ML-r²SCAN+rVV10 gives NaSi [P42/nmc] (temperature: 300) an isotropic average of the lattice thermal conductivity tensor at 300 K without isotopic disorder (phonon Boltzmann equation, r2SCAN meta-GGA) of 0.8 W m-1 K-1.

ML-r²SCAN+rVV10 gives Ge7Se2 [I-4m2] a predicted E_gap of 0.0 eV.

ML-DFT-r2SCAN predicts that crystalline Sr3Os on amorphous ZrO2 (remark: a learned potential made the glass) has an unrelaxed interfacial separation energy per unit area of 3.2 J m⁻².

ML-DFT-r2SCAN predicts that Al3Fe deposited on ZrO2 (remark: a learned potential made the glass) has an unrelaxed interfacial separation energy per unit area of 1.9 J m⁻².